Machine-learning estimates, not calculations

{"compound": "Sr(001) coating on ZrSi2(001) (C49 structure)", "method": "ML-r2SCAN+rVV10", "remark": "this method has passed no lab check, and failed one on pairs that react", "work of separation [J/m²]": 1.5}
{"compound": "C49 ZrSi2(001) on top of TaN(11-20) (P-62m)", "method": "ML-r2SCAN+rVV10", "work of separation [J/m²]": 2.5}
{"compound": "P6/mmm ScB2(0001) on Fm-3m LaH2(111)", "method": "ML-r2SCAN+rVV10", "work of separation [J/m²]": 3.6}
{"compound": "tetragonal FePd(001) on top of MAX-phase Ti2AlN(0001)", "method": "ML-r2SCAN+rVV10", "work of separation [J/m²]": 5.3}
{"compound": "hexagonal Si3N4(10-10) on top of trigonal CaCd2As2(0001)", "method": "ML-r2SCAN+rVV10", "work of separation [J/m²]": 1.5}
{"compound": "monoclinic Cu2SiS3(010) on top of rhombohedral Ba3W2O9(01-12)", "method": "ML-r2SCAN+rVV10", "work of separation [J/m²]": 0.9}
{"compound": "zircon-type HfSiO4(101) on top of orthorhombic BaCO3(100)", "method": "ML-r2SCAN+rVV10", "work of separation [J/m²]": 0.9}
{"compound": "α-W(100) on top of hexagonal CrSi2(10-10)", "method": "ML-r2SCAN+rVV10", "remark": "this method failed a lab check: work of separation", "work of separation [J/m²]": 5.3}
{"compound": "cubic Mo3Ge(100) on top of α-GaGeTe(0001)", "method": "ML-r2SCAN+rVV10", "remark": "this method failed a lab check: work of separation", "work of separation [J/m²]": 1.5}
{"compound": "cubic CsBr(110) on top of rhombohedral Ba3W2O9(01-12)", "method": "ML-r2SCAN+rVV10", "work of separation [J/m²]": 0.5}
{"compound": "Pm-3n W(100) on P63/m Nb3Se4(11-20)", "method": "ML-r2SCAN+rVV10", "work of separation [J/m²]": 2.2}
{"compound": "B2 TiTc(111) on top of hexagonal HfB2(10-11)", "method": "ML-r2SCAN+rVV10", "work of separation [J/m²]": 4.6}
{"compound": "tetragonal NbPd3(112) on top of NaTl-type LiGa(111)", "method": "ML-r2SCAN+rVV10", "work of separation [J/m²]": 2.1}
{"compound": "P4/mbm Hf3Ge2(110) on P63/mmc Co(10-10)", "method": "ML-r2SCAN+rVV10", "work of separation [J/m²]": 4.1}
{"compound": "cubic SiGe(110) on top of α-SrTa2O6(100)", "method": "ML-r2SCAN+rVV10", "work of separation [J/m²]": 1.4}
{"compound": "tetragonal Hf2Si(001) on top of AuCu3-type TmIn3(100)", "method": "ML-r2SCAN+rVV10", "work of separation [J/m²]": 3.1}
{"compound": "rhombohedral Bi(0001) on top of cubic Rb2Te(111)", "method": "ML-r2SCAN+rVV10", "remark": "this method failed a lab check: work of separation", "work of separation [J/m²]": 0.2}
{"compound": "CsCl-type YbIn(110) on top of orthorhombic Au2O3(010)", "method": "ML-r2SCAN+rVV10", "remark": "this method failed a lab check: work of separation", "work of separation [J/m²]": 4.5}
{"compound": "hexagonal Ti2AlC(0001) on top of monoclinic TaTe2(20-1)", "method": "ML-r2SCAN+rVV10", "work of separation [J/m²]": 2.3}
{"compound": "Pmmn RuB2(110) on Fm-3m Pt(111)", "method": "ML-r2SCAN+rVV10", "work of separation [J/m²]": 4.4}
{"compound": "P-3m1 Ni2In3(0001) on R-3m Bi2Te2Se(0001)", "method": "ML-r2SCAN+rVV10", "remark": "this method failed a lab check: work of separation", "work of separation [J/m²]": 0.6}
{"compound": "P-3m1 SiTe2(0001) on Im-3m W(111)", "method": "ML-r2SCAN+rVV10", "work of separation [J/m²]": 2.8}
{"compound": "orthorhombic Ru5Si3(010) on top of cubic GaAs(100)", "method": "ML-r2SCAN+rVV10", "remark": "this method failed a lab check: work of separation", "work of separation [J/m²]": 2.4}
{"compound": "Fd-3m MgAl2O4(100) on Pnma SrSnO3(010)", "method": "ML-r2SCAN+rVV10", "work of separation [J/m²]": 2.5}